Estimated by a model fitted to DFT

compound	theory	interfacial work of separation [J m⁻²]
FeP2(101) deposited on BP(100)	ML-r2SCAN+rVV10	2.63
P6422 TaSi2(0001) on Fm-3m Al(100)	ML-r2SCAN+rVV10	2.96
Zn2SnO4(001) [spinel (100)] deposited on Cu2ZnSiTe4(001)	ML-r2SCAN+rVV10	0.96
RbSmO2(0001) deposited on BaPbO3(110)	ML-r2SCAN+rVV10	0.95